Surrogate-model predictions for materials that may not exist (not simulated directly).

Task: estimate the ML-r²SCAN+rVV10 result for the thallium erbium tin selenide Tl₂Er₂SnSe₆ (No. 12).
Answer: conduction-band effective mass 0.6 m_e

Q: What does ML-r2SCAN give for monoclinic Pb$_{3}$MoCd$_{6}$Ti$_{3}$O$_{21}$ (P2, monoclinic)?
A: The conduction-band effective mass is 0.4 m_e.

Q: What does ML-r²SCAN+U+rVV10 give for monoclinic Mn$_{5}$HgCl$_{12}$ (C2/m, monoclinic)?
A: The conduction-band effective mass is 1.4 m_e.

Q: What does ML-HSE06 with spin-orbit coupling where it matters, over all directions give for monoclinic ZnMg$_{3}$Sr$_{2}$O$_{6}$ (P2$_{1}$, monoclinic)?
A: The conduction-band effective mass is 0.4 m_e.